Machine-learning estimates, not calculations

When interstitial C next to interstitial Cu in alpha-Al2O3 [R-3c] is calculated with estimated HSE, the binding energy of the complex for (C_i–Cu_i)^• from C_i^× + Cu_i^• (energy released on pairing) is 1.05 eV.
When Ca on In's site next to N on O's site in bixbyite In2O3 [Ia-3] is calculated with estimated HSE, the binding energy of the complex for Fermi level at the conduction band minimum (energy released on pairing) is -0.8 eV.
When a cobalt–indium defect pair (Co_i–In_B) in hexagonal boron nitride is calculated with estimated HSE, the binding energy of the complex for neutral pair from neutral constituents (energy released on pairing) is 2.05 eV.
When a nitrogen–nitrogen defect pair (N_i–N_O) in monoclinic hafnium oxide [P2_1/c] is calculated with ML-HSE, the binding energy of the complex for (N_O–N_i)^• from N_O′ + N_i^•• (energy released on pairing) is 1.96 eV.
We ran ML-HSE on a cobalt–phosphorus defect pair (Co_i–P_C) in 4H-silicon carbide and found that its binding energy of the complex for (P_C–Co_i)^• from P_C^• + Co_i^× (energy released on pairing) is 0.11 eV.
When a silicon–arsenic defect pair (Si_Zn–As_Zn) in ZnO (zinc oxide) is calculated with ML-estimated HSE, the binding energy of the complex for neutral pair from neutral constituents (energy released on pairing) is -0.82 eV.
When a manganese–chlorine defect pair (Mn_Al–Cl_N) in AlN (aluminum nitride) is calculated with estimated HSE, the binding energy of the complex for (Cl_N–Mn_Al)^• from Cl_N^•• + Mn_Al′ (energy released on pairing) is 1.72 eV.
We ran ML-HSE on a cobalt–indium defect pair (Co_i–In_Zr) in monoclinic zirconia and found that its binding energy of the complex for neutral pair from neutral constituents (energy released on pairing) is 3.86 eV.
When Cd on Ga's site next to interstitial Ga in β-Ga2O3 [C2/m] is calculated with ML-HSE, the binding energy of the complex for Fermi level at the host's own trapped hole's level (energy released on pairing) is 0.8 eV.
When a sodium–phosphorus defect pair (Na_i–P_Si) in Si (silicon) is calculated with ML-predicted HSE, the binding energy of the complex for neutral pair from neutral constituents (energy released on pairing) is 0.07 eV.
When the boron–vacancy pair (V_C–B_C) in diamond (carbon) is calculated with ML-predicted HSE, the binding energy of the complex for neutral pair from neutral constituents (energy released on pairing) is 3.88 eV.
We ran ML-estimated HSE on Al on Ga's site next to Sr on Ga's site in zinc-blende GaAs [F-43m] and found that its binding energy of the complex for Fermi level in the middle of the gap (energy released on pairing) is 0.06 eV.
We ran ML-HSE on a vacancy–magnesium defect pair (V_Si–Mg_Si) in α-quartz silica [P3_221] and found that its binding energy of the complex for (Mg_Si–V_Si)′′′′′ from Mg_Si′′ + V_Si′′′ (energy released on pairing) is -2.24 eV.
We ran ML-HSE on a titanium–tantalum defect pair (Ti_Ga–Ta_Ga) in GaN (gallium nitride) and found that its binding energy of the complex for (Ta_Ga–Ti_Ga)^•• from Ta_Ga^• + Ti_Ga^• (energy released on pairing) is -0.11 eV.